In place of calculations or measurements, all entries below give a machine-learned model's estimate of what the named method would yield. Some random noise has been added.

Next is the vacancy-dopant cluster MgAs3V in elemental silicon-I, where surrogate HSE06 puts the total neutral-cluster binding energy at 7.3 eV.
Surrogate HSE06 puts the binding energy (positive if they attract) (between neutral defects) for Co(i)–C(In) in zinc blende indium phosphide (F-43m) at 2.4 eV.
Entry for Se on the Si sublattice at the Si (110) face beneath a layer of Ta (remark: an idealized interface): surrogate r2SCAN interfacial dopant segregation energy = -2.0 eV.
We report the surrogate r2SCAN energy of segregation (dopant at the optimal interface site minus dopant in the semiconductor) for Bi substituting for Si at the boundary between Si (001) and a film of Pd2B (remark: an idealized interface) as -1.3 eV.
Within the surrogate HSE06 approximation, the complex binding energy for neutral defects (energy cost of separating the pair) for the N_Si–Co_Ge center in zinc blende Si0.5Ge0.5 (F-43m, an ordered alloy) takes the value about 2.2 eV.
